| Compound | Symmetry | System | Functional | Remark | Result |
|---|---|---|---|---|---|
| In₂PuCl₅ | Pnma | (010) facet, from the bulk band edges | ML-r2SCAN+rVV10 | - | VBM depth below vacuum 5.08 eV |
| Cd₀.₈₁₂₅Zn₀.₁₈₇₅Se/Cd₀.₃₇₅Mg₀.₆₂₅S₀.₁₂₅Se₀.₈₇₅ heterojunction grown on Al₀.₄₃₇₅Ga₀.₅₆₂₅Sb(001) | - | - | ML-HSE06 + SOC | this method failed a lab check | valence-band offset (Zn₀.₁₈₇₅Cd₀.₈₁₂₅Se minus Cd₀.₃₇₅Mg₀.₆₂₅S₀.₁₂₅Se₀.₈₇₅) 0.45 eV |
| VReSi4 | C2/m | - | ML-PBEsol | - | room-temperature resistivity 18.8 uOhm cm |
| Ta4FeHgS12 | Amm2 | - | ML-HSE06 | - | estimated E_gap 0.44 eV |
| Rb₂Fe₂TiMo₆O₂₄ | P1̄ | - | ML-r2SCAN+U | - | effective mass of electrons 18.5 m₀ |
| Fr₂SnAs₂ | Ibam | - | ML-r2SCAN+rVV10 | - | isotopically pure average lattice thermal conductivity at 300 K (r2SCAN, BTE) 0.66 W/m·K |
| Cs6Zr4La | P63mc | - | ML-r2SCAN+rVV10 | - | incompressibility 11.5 GPa |
| GaSb (110)/PdH interface | - | - | ML-r2SCAN with HSE06 band edges | this method failed a lab check | n-type Schottky barrier height 0.37 eV |
| BeCN2 | R-3m | Be migration by the interstitial mechanism, charge: 2, path: the easiest | ML-r2SCAN on a learned potential's paths | - | diffusion barrier 0.56 eV |
| Li₅TiAlSnTe₇ | Pnma | - | ML-r2SCAN+rVV10 | - | estimated E_gap 0.87 eV |
| B₂SO₆ | Ibam | - | ML-HSE06 | - | estimated E_gap 8.58 eV |
| CsPbCoCl₅ | C2/c | - | ML-r2SCAN+U+rVV10 | - | effective mass of electrons 14.8 m₀ |
| LaScO₃/PbSnO₃ heterojunction grown on SrHf₀.₅Ge₀.₅O₃(001) | - | - | an ML model of a dielectric-dependent hybrid + SOC | this method failed a lab check | valence-band offset (LaScO₃ minus PbSnO₃) -0.50 eV |
| InSc2AlO6 | C2/c | (001) surface, from the bulk band edges | ML-r2SCAN | - | VBM depth below vacuum 6.40 eV |
| Li6CaC2O8 | Pmn21 | - | ML-r2SCAN | - | hole effective mass 6.4 m₀ |
| melt-quenched amorphous Ge₀.₃₃Te₀.₆₁Se₀.₀₆ | - | - | an ML model of a learned potential | - | ρ 5.22 g/cm³ |
| BaLa2Zn6Cd2O12 | Pbcm | - | ML-r2SCAN+U | - | E_form -2.15 eV atom⁻¹ |
| Cs₄Pa₃O₁₀ | I4/mmm | (103) facet | ML-r2SCAN | - | surface energy σ 0.58 J/m^2 |
| K₅AlO₄ | Pbca | Oᵢ center | ML-r2SCAN with HSE06 band edges | further charges may be stable | transition level ε(0/−) measured from the VBM 2.47 eV |
| ZrSiTe contact to PbI₂ monolayer | - | - | ML-r2SCAN+rVV10 with HSE06 band edges | this method failed a lab check | n-type Schottky barrier height 0.71 eV |
| Ga₂AsSb (001)/TaPd₃ interface | - | - | ML-r2SCAN | - | interface energy E_int 0.36 J/m^2 |
| Mn₃Al₃Ir₂₆ | P222 | - | ML-r2SCAN | - | E_form -0.26 eV atom⁻¹ |
| Sb2PbO7 | Pa-3 | - | ML-r2SCAN | - | shear elastic modulus 67 GPa |
| Ge (001)/LaRh₂ interface | - | - | ML-r2SCAN | - | interface energy E_int -0.26 J/m^2 |
| Sr2Au5Si3 | Ibam | - | ML-r2SCAN | - | E_form -0.53 eV atom⁻¹ |
| Cu₆Zn₃Sn₃Se₄S₈ | Cm | Mg_S center, in the growth that favours it most | ML-r2SCAN with HSE06 band edges | further charges may be stable | E_form (E_F at midgap) 2.17 eV |
| amorphous Si9Ga9Te82 | - | - | ML-r2SCAN+D3 | a learned potential made the glass | estimated E_gap (excl. tail states) 0.97 eV |
| Pt₂Sn₂SeS | P2₁ | - | ML-r2SCAN | - | effective mass of electrons 0.50 m₀ |
| Zn2InP2 | Fmm2 | - | ML-r2SCAN, from the Fermi surface | - | mean intraband plasma frequency 3.67 eV |
| Cd₂TeSe | P4̄m2 | In_Cd center | an ML model of the study of a defect (r2SCAN+rVV10, against HSE06's band edges, with one trapped carrier's self-interaction removed) | further charges may be stable | E_f(defect) at E_F = (E_V + E_C)/2 for the most favorable chemical potentials -0.28 eV |
| La₃SiGe₅IrPd | P3 | - | ML-r2SCAN | - | estimated E_gap 0.00 eV |
| cubic GaAs (110)/orthorhombic Ag₂BaSnS₄ (100) | - | - | ML-r2SCAN+rVV10 | this method failed a lab check | ideal work of separation 0.60 J/m^2 |